Machine-learning estimates, not calculations

crystal  method  work of separation [J m-2]
orthorhombic SrCaGe(001) on trigonal AlPO4(0001)  ML-estimated r2SCAN+rVV10  2.19